Crystal	Symmetry	Functional	Result
AlZr$_4$C$_3$	P6$_3$/mmc	ML-r²SCAN	plasma frequency 3.14 eV
W$_2$Ta$_8$Ti	C2/m	ML-r²SCAN	plasma frequency 4.94 eV
Mn$_3$Te$_4$	Cmcm	ML-r²SCAN+rVV10	plasma frequency 2.59 eV
Cr$_2$V	Cmcm	ML-r²SCAN, from the Fermi surface	average plasma frequency ω$_p$ 4.92 eV
AgCa$_8$Sr$_2$	C2/m	ML-r²SCAN	plasma frequency 2.56 eV
Sn$_4$Ta$_3$Ba$_2$Sb	P-4m2	ML-r²SCAN	plasma frequency 2.73 eV
Ba16Sr3Ca4Sn	P63/mmc	ML-r²SCAN	plasma frequency 1.00 eV
Ga$_5$MgSe$_3$	Cmcm	ML-r²SCAN	plasma frequency 2.84 eV
Pt$_{12}$Mg$_3$Te	P4/mmm	ML-r²SCAN	r2SCAN plasma frequency 3.60 eV
PtAg$_7$Sr$_2$	P-4m2	ML-r²SCAN	plasma frequency 4.60 eV
GaPtCa$_2$	P2$_1$/m	ML-r²SCAN	plasma frequency 3.81 eV
Co2Ni3Ir3Rh9	P4/mmm	ML-r²SCAN	plasma frequency 4.90 eV
Ga$_3$CoY$_3$	Pm	ML-r²SCAN	plasma frequency 2.09 eV
ZnMn$_2$Zr$_3$	R-3	ML-r²SCAN	plasma frequency 2.38 eV
Ga$_2$ZrSc$_2$	P4/mbm	ML-r²SCAN	plasma frequency 2.82 eV
AlFe$_6$Au$_5$	Immm	ML-r²SCAN	plasma frequency 5.41 eV
cobalt(II) selenide	P4/nmm	ML-r²SCAN+rVV10	plasma frequency 2.92 eV
PtSr$_2$Br	P2$_1$/m	ML-r²SCAN+rVV10	plasma frequency 2.38 eV
α-Sn$_4$Ir	-	ML-r²SCAN	plasma frequency 2.07 eV
titanium monotelluride	P-6m2	ML-r²SCAN	plasma frequency 1.03 eV
RhCrPt	Amm2	ML-r²SCAN	plasma frequency 3.55 eV
Ga$_7$Sr$_2$Na	C222	ML-r²SCAN	plasma frequency 3.39 eV
PdRh2Ir9	P4/mmm	ML-r²SCAN	plasma frequency 7.39 eV
PdHfSc	C2/m	ML-r²SCAN	plasma frequency 3.23 eV
Ni2Be11	I-43m	ML-r²SCAN	plasma frequency 3.56 eV
Ti2RhAu	P4/mmm	ML-r²SCAN	plasma frequency 4.71 eV
Cu$_4$Co$_5$TlHf$_3$Y	P4/mmm	ML-r²SCAN	plasma frequency 2.82 eV
Ir$_2$Ni$_6$Y$_6$Ca$_3$Sr$_8$	C2/m	ML-r²SCAN	plasma frequency 1.85 eV
Cr$_3$Si$_4$W$_2$Au$_6$	R3m	ML-r²SCAN	plasma frequency 2.53 eV
Co$_2$Zr$_3$Sc	P4/mmm	ML-r²SCAN	plasma frequency 3.14 eV
Ni$_4$Co$_2$W	C2/m	ML-r²SCAN	plasma frequency 3.45 eV
MgSc2Al2Zn2In	P3m1	ML-r²SCAN	plasma frequency 3.82 eV